Surrogate-model predictions

1. β-N₄Si₃ (P6₃/m), pair made of Ga replacing Si and P replacing N: estimated DFT-HSE06 E_b (neutral defects, positive = bound) 1.38 eV
2. diamond-cubic Ge, pair made of substitutional Si and the Mn interstitial: estimated DFT-HSE06 E_b (E_F at the CBM, positive = bound) 0.13 eV
3. rhombohedral AlLaO₃ (R3̄c), pair made of Ag replacing Al and Ba replacing La: ML-estimated DFT-HSE06 E_b (Ag_Al[0] + Ba_La[−] ⇌ (Ag_Al-Ba_La)[−], positive = bound) 0.25 eV
4. α-quartz O₂Si, pair made of Ag replacing Si and the Fe interstitial: surrogate DFT-HSE06 E_b (Ag_Si[−] + Feᵢ[+] ⇌ (Ag_Si-Feᵢ)[0], positive = bound) 3.28 eV
5. ferroelectric orthorhombic HfO₂, pair made of B replacing Hf and the Be interstitial: ML-predicted DFT-HSE06 E_b (B_Hf[−] + Beᵢ[0] ⇌ (B_Hf-Beᵢ)[−], positive = bound) 1.8 eV
6. monoclinic Ga₂O₃, pair made of Hf replacing Ga and Sr replacing Ga: estimated DFT-HSE06 E_b (neutral defects, positive = bound) 3.8 eV
7. hexagonal BN, pair made of a B-on-N antisite defect and Zn replacing B: ML-estimated DFT-HSE06 E_b (B_N[−] + Zn_B[−] ⇌ (B_N-Zn_B)[2−], positive = bound) -0.74 eV
8. wurtzite GaN (P6₃mc), pair made of Al replacing Ga and Cl replacing N: ML-DFT-HSE06 E_b (E_F at the VBM, positive = bound) 0 eV